Surrogate-model predictions

ML-predicted r2SCAN+rVV10 predicts that a film of LaNi2(111) on Hf2Ge(112) has a work of separation of 3 J m⁻². ML-predicted r2SCAN+rVV10 gives a film of Ni3Se2(10-11) on Y3Ge5(001) a work of separation of 1.5 J m⁻². ML-predicted r2SCAN+rVV10 gives P63/mmc Sc2O2S(0001) on Pnnm RuSb2(010) a work of separation of 0.3 J m⁻². ML-predicted r2SCAN+rVV10 gives a film of Sr3P4(100) on BAs(110) a work of separation of 1.1 J m⁻². ML-predicted r2SCAN+rVV10 predicts that a film of Pr2O2Te(103) on ZnGa2O4(110) has a work of separation of 1.3 J m⁻². ML-predicted r2SCAN+rVV10 predicts that a film of ZrSiSe(001) on AlTi4N3(0001) has a work of separation of 2.7 J m⁻². ML-predicted r2SCAN+rVV10 gives a film of YAg(100) on VNi3(001) a work of separation of 4 J m⁻². ML-predicted r2SCAN+rVV10 gives a film of ZrSi2(010) on YH2(111) a work of separation of 2.4 J m⁻².